Compound & Symmetry & Theory & Position of the lowest plasmon resonance [eV] \\
\hline
ordered Hf$_{0.5}$Zr$_{0.5}$Rh$_2$Zn & P4/mmm & ML-DFT-r2SCAN & 13.8 \\
Sr2Pd4Si3P & P4mm & ML-DFT-r2SCAN & 14.7 \\